# Values estimated by a neural network for real and hypothetical materials (not calculations)

We ran ML-DFT (r2SCAN) on V4InSnC2Se2 (space group P-6m2) and found that its R_min at the reflectivity dip is 42.1 %.
When Sc2Cu2Zn (space group P4/mbm) is calculated with ML-DFT (r2SCAN), the R_min at the reflectivity dip is 44.2 %.